Ga9SbS12 (Fm-3m) was studied in ML-DFT-r2SCAN, where its gap slope with pressure equals 15 meV/GPa.
CaAgScSe3 (P2221) was studied in ML-DFT-r2SCAN, where its gap slope with pressure equals -37 meV/GPa.
Within ML-DFT-r2SCAN, Ac2MnHfS6 (#14) is found to have a gap slope with pressure of -52 meV/GPa.
Within ML-DFT-r2SCAN, AgInSc4Se8 (F-43m) is found to have a gap slope with pressure of -12 meV/GPa.
Ba3PO4N (P21/c) was studied in ML-DFT-r2SCAN, where its gap slope with pressure equals 25 meV/GPa.
Within ML-r2SCAN+rVV10, KIn3Cl6 (#14) is found to have a gap slope with pressure of -116 meV/GPa.
Pb7Sb2F20 (#2) was studied in ML-r2SCAN+rVV10, where its gap slope with pressure equals -29 meV/GPa.
BaSr6O(AsO4)4 (#166) was studied in ML-DFT-r2SCAN, where its gap slope with pressure equals 39 meV/GPa.
Within ML-DFT-r2SCAN, LaNbO4 (P-1) is found to have a gap slope with pressure of -2 meV/GPa.
KNaLuNbO5 (#129) was studied in ML-DFT-r2SCAN, where its gap slope with pressure equals 2 meV/GPa.
LaI3 (#148) was studied in ML-r2SCAN+rVV10, where its gap slope with pressure equals -183 meV/GPa.
Within ML-r2SCAN+U, CuMgNiF6 (P42nm) is found to have a gap slope with pressure of -6 meV/GPa.
SrGeN2 (#122) was studied in ML-DFT-r2SCAN, where its gap slope with pressure equals 44 meV/GPa.
Within ML-r2SCAN+rVV10, BaCuSnAs2F18 (C2) is found to have a gap slope with pressure of -18 meV/GPa.
Within ML-r2SCAN+rVV10, MgSb2Te2Se2 (#4) is found to have a gap slope with pressure of -123 meV/GPa.
Ba2Sc2(B2O5)(BO3)2 (#2) was studied in ML-DFT-r2SCAN, where its gap slope with pressure equals 28 meV/GPa.
Ca2Ti2Cr5FeS7O6 (#14) was studied in ML-r2SCAN+U, where its gap slope with pressure equals -5 meV/GPa.
Within ML-DFT-r2SCAN, Ga2MoO6 (#194) is found to have a gap slope with pressure of 7 meV/GPa.
Within ML-DFT-r2SCAN, SrCa2V2O8 (#148) is found to have a gap slope with pressure of 11 meV/GPa.
C16H10N4O4 (P-1) was studied in ML-DFT-r2SCAN, where its gap slope with pressure equals -76 meV/GPa.
Within ML-r2SCAN+U, Cd5Ni2TeP6O26 (P-1) is found to have a gap slope with pressure of 24 meV/GPa.
TlSmSe2 (#166) was studied in ML-r2SCAN+rVV10 (remark: 4f levels left out), where its gap slope with pressure equals -119 meV/GPa.
Ba2YAuS5 (#2) was studied in ML-DFT-r2SCAN, where its gap slope with pressure equals -3 meV/GPa.
Ca7Si7Te3As9 (P-31m) was studied in ML-DFT-r2SCAN, where its gap slope with pressure equals -56 meV/GPa.